# Learned estimates of DFT results for possibly hypothetical materials (not first-principles results)

[ML-r²SCAN+rVV10] Y2C3(100) (I-43d) deposited on MgS(100) (Fm-3m) (remark: this method failed a lab check): work of separation = 0.86 J/m²
[ML-r²SCAN+U] Mn6Ti3Rb5O20 [Ama2]: mean electron mass = 9.8 m_e
[ML-HSE06+D3] PdLi2S2 [Immm]: estimated band gap = 1.90 eV
[ML-r²SCAN] AlTl2RbF6 [P1]: mean electron mass = 0.82 m_e
[ML-r²SCAN+rVV10 with HSE06 band edges] MgB2(10-11) (P6/mmm) on TiNb3O6(11-20) (R-3) (remark: this method failed a lab check): electron barrier = 0.47 eV
[ML-r²SCAN+rVV10] SnSe(010) (Cmcm) deposited on Cu3TaSe4(110) (P-43m) (remark: this method failed a lab check): work of separation = 0.60 J/m²
[ML-r²SCAN+rVV10] Zn3ScSiO3F7 (221) [Cmcm]: ionization energy = 7.50 eV
[ML-r²SCAN] Ba2PuH6PtRh3 [C2/m], (310) surface: work function = 3.16 eV
[ML-r²SCAN+rVV10] melt-quenched amorphous ITZO (Zn:Sn:In = 51:29:20) (remark: a learned potential made the glass): density = 6.29 g/cm³
[ML-r²SCAN+rVV10] melt-quenched amorphous Te-Ta-La-P-O (cation ratio Te:Ta:La:P = 61:27:8:4) (remark: a learned potential made the glass): Young's modulus = 56 GPa
[ML-r²SCAN+rVV10] CaAl2Te2Pb3Cl8 [C2]: energy of formation = -1.56 eV/atom
[ML-HSE] Nb2O6Sr [C2/c], vacancy on the Nb sublattice (V_Nb) (remark: further charges may be stable): transition level above valence band (+1/0) = 1.25 eV
[ML-r²SCAN+rVV10] NaMgAs(001) (P4/nmm) deposited on ZnTe(110) (F-43m) (remark: this method failed a lab check): work of separation = 0.23 J/m²
[ML-r²SCAN+rVV10 with HSE06 band edges] LaPt2(110) (Fd-3m) on CrSBr(001) (Pmmn) (remark: this method failed a lab check): electron barrier = 0.29 eV
[ML-r²SCAN] melt-quenched amorphous Si-Al-Sr-O (cation ratio Si:Al:Sr = 59:30:11) (remark: a learned potential made the glass): estimated gap with tail states = 4.53 eV
[ML-r²SCAN+rVV10] 1L ZrSe3 supported on Zn(10-10): unrelaxed work of separation = 0.66 J/m²